Compound, Symmetry, Functional, Result
C2H8Cl3MnN, P21/c, ML-r2SCAN+rVV10, cohesion energy 3.74 eV atom⁻¹
monoclinic Fr₂NaCoF₆, C2/m, ML-r2SCAN+U, first moment of the normalized phonon density of states 206 cm-1